OTe$_{7}$Zn$_{8}$ [F$\bar{4}$3m] / ML-r2SCAN meta-GGA / predicted ∂E$_{g}$/∂(ln V): -1.69 eV
DyGdO$_{3}$ [Pnma] / ML-r2SCAN meta-GGA (remark: 4f levels left out) / predicted ∂E$_{g}$/∂(ln V): -1.82 eV
CaTiV(CrO4)3 [Cc] / ML-r²SCAN+U / predicted ∂E$_{g}$/∂(ln V): 0.49 eV
CaH$_{5}$In [P2$_{1}$/c] / ML-r2SCAN meta-GGA / predicted ∂E$_{g}$/∂(ln V): 0.43 eV
B$_{16}$Fe$_{5}$P$_{4}$ [P$\bar{1}$] / ML-r²SCAN+U / predicted ∂E$_{g}$/∂(ln V): -0.41 eV
Ba$_{2}$F$_{2}$S$_{3}$Ti [Pnma] / ML-r²SCAN+rVV10 / predicted ∂E$_{g}$/∂(ln V): 0.48 eV
La10MgTi7O30 [P-1] / ML-r2SCAN meta-GGA / predicted ∂E$_{g}$/∂(ln V): -0.92 eV
Bi2BaF8 [C2/m] / ML-r²SCAN+rVV10 / predicted ∂E$_{g}$/∂(ln V): -0.47 eV
K2NaGaF6 [Fm-3m] / ML-r²SCAN+U / predicted ∂E$_{g}$/∂(ln V): -5.88 eV
CaF$_{7}$P [P2$_{1}$/m] / ML-r2SCAN meta-GGA / predicted ∂E$_{g}$/∂(ln V): -3.36 eV
F$_{2}$S$_{6}$SeTe [P$\bar{3}$1m] / ML-r²SCAN+rVV10 / predicted ∂E$_{g}$/∂(ln V): 2.06 eV
InGaSe3 [Pba2] / ML-r²SCAN+rVV10 / predicted ∂E$_{g}$/∂(ln V): -0.55 eV
Ba3ZrTi2O9 [P-3m1] / ML-r2SCAN meta-GGA / predicted ∂E$_{g}$/∂(ln V): -3.00 eV
MnP7O15 [P1] / ML-r²SCAN+U / predicted ∂E$_{g}$/∂(ln V): 1.03 eV
AgAsO$_{6}$Se [Cmc2$_{1}$] / ML-r2SCAN meta-GGA / predicted ∂E$_{g}$/∂(ln V): 1.16 eV
La21Nb13O26 [Amm2] / ML-r²SCAN+U / predicted ∂E$_{g}$/∂(ln V): -0.14 eV